ML-r2SCAN meta-GGA predicts that RhCu3Sn2 (#26) has a largest principal value of ωp of 5.3 eV.
ML-r2SCAN meta-GGA gives Ca3Hf4ZnSi2Pt (#143) a largest principal value of ωp of 2.8 eV.
ML-r2SCAN meta-GGA gives Sc6In2Zn (#71) a largest principal value of ωp of 1.7 eV.
ML-r2SCAN meta-GGA predicts that Ba8Sr2Zn (#71) has a largest principal value of ωp of 1.6 eV.
ML-r2SCAN meta-GGA gives Ho4AsS3 (Cmmm) a largest principal value of ωp of 5.5 eV.
ML-r2SCAN meta-GGA predicts that Ca10Sc2Zn3 (P-1) has a largest principal value of ωp of 1.9 eV.
ML-r2SCAN meta-GGA gives Nb4IrZn2 (#63) a largest principal value of ωp of 4.2 eV.
ML-r2SCAN meta-GGA predicts that SrFe2Ga3 (#63) has a largest principal value of ωp of 2.1 eV.
ML-r2SCAN meta-GGA predicts that AuSb5Se4 (#87) has a largest principal value of ωp of 6.0 eV.
ML-r2SCAN meta-GGA predicts that HfZr8Ga2Te2Se2 (Cmcm) has a largest principal value of ωp of 3.0 eV.
ML-r2SCAN meta-GGA predicts that Ta6FeRu (I4/mmm) has a largest principal value of ωp of 4.9 eV.
ML-r2SCAN meta-GGA gives ZrFe5Si (#123) a largest principal value of ωp of 3.6 eV.